Surrogate-model predictions

{"formula": "monoclinic HfO2", "case": "Fe_Hf-V_O complex", "xc": "ML-estimated HSE06", "remark": "shallow levels aren't counted", "ε(-1/-2) − E_V [eV]": 4.64}
{"formula": "wurtzite GaN", "case": "Mn_Ga substitution next to interstitial O", "xc": "ML-HSE06", "remark": "shallow levels aren't counted", "ε(+1/0) referenced to the valence band edge [eV]": 0.79}
{"formula": "α-Al2O3", "sg": "R-3c", "case": "N on O's site next to interstitial Ni", "xc": "ML-HSE06", "remark": "shallow levels aren't counted", "(+1/0) level measured from the valence band maximum [eV]": 3.6}
{"formula": "monoclinic ZrO2", "sg": "P21/c", "case": "Mn_Zr substitutional defect and a single Mg atom replacing Zr on neighbouring sites", "xc": "ML-predicted HSE06", "remark": "shallow levels aren't counted", "transition level above valence band (+2/+1) [eV]": 0.47}
{"formula": "4H-SiC", "case": "Mg_Si-Pd_Si complex", "xc": "surrogate HSE06", "remark": "shallow levels aren't counted", "E(+1/0) − E_VBM [eV]": 0.22}
{"formula": "tetragonal SrTiO3", "case": "N at an O site beside Be at a Ti site", "xc": "ML-HSE06", "remark": "shallow levels aren't counted", "(+5/+3) level measured from the valence band maximum [eV]": 1.13}
{"formula": "monoclinic Ga2O3", "case": "1NN complex of Li on the Ga sublattice with a single Ga interstitial", "xc": "ML-predicted HSE06", "remark": "shallow levels aren't counted", "(+3/+2) level measured from the valence band maximum [eV]": 0.27}
{"formula": "α-quartz SiO2", "sg": "P3221", "case": "Br on O's site next to Ga on O's site", "xc": "ML-estimated HSE06", "remark": "shallow levels aren't counted", "0/-2 charge-state transition energy above the VBM [eV]": 6.53}
{"formula": "zinc-blende GaP", "case": "one K atom in an interstitial position immediately neighbouring Zr at a site normally held by Ga", "xc": "ML-HSE06", "remark": "shallow levels aren't counted", "+2/+1 thermodynamic level (from VBM) [eV]": 1.45}
{"formula": "bixbyite Y2O3", "case": "nearest-neighbour pair of one Ti atom in place of a host Y atom and substitutional Li on the Y site", "xc": "estimated HSE06", "remark": "shallow levels aren't counted", "ε(0/-1) − E_V [eV]": 1.16}
{"formula": "zinc-blende GaAs", "sg": "F-43m", "case": "Ti_Ga-Ti_Ga complex", "xc": "ML-HSE06", "remark": "shallow levels aren't counted", "(+1/0) level measured from the valence band maximum [eV]": 0.59}
{"formula": "hexagonal La2O3", "case": "Ti on the La sublattice as a nearest neighbour of the Sr-on-La substitution", "xc": "surrogate HSE06", "remark": "shallow levels aren't counted", "position of the -1/-2 level above the VBM [eV]": 4.55}
{"formula": "cubic BN", "case": "As on N's site next to Fe on B's site", "xc": "ML-predicted HSE06", "remark": "shallow levels aren't counted", "transition level for +2/+1 relative to the VBM [eV]": 0.41}
{"formula": "Hf0.5Zr0.5O2 in hafnia's polar orthorhombic form, with Hf and Zr in alternate (001) planes", "case": "single Zn atom replacing Hf and a single N interstitial on neighbouring sites", "xc": "ML-estimated HSE06", "remark": "shallow levels aren't counted", "transition level for +3/+1 relative to the VBM [eV]": 1.3}
{"formula": "wurtzite AlN", "case": "Y substituting for Al immediately neighbouring the Sb-on-Al substitution", "xc": "surrogate HSE06", "remark": "shallow levels aren't counted", "(0/-1) level measured from the valence band maximum [eV]": 5.21}
{"formula": "bixbyite In2O3", "case": "interstitial C atom paired with the F-on-O substitution at nearest-neighbour distance", "xc": "ML-estimated HSE06", "remark": "shallow levels aren't counted", "E(+5/+3) − E_VBM [eV]": 1.29}
{"formula": "MgO", "sg": "Fm-3m", "case": "1NN complex of Ca at a site normally held by Mg with the O vacancy", "xc": "ML-predicted HSE06", "remark": "shallow levels aren't counted", "transition level above valence band (+1/0) [eV]": 3.8}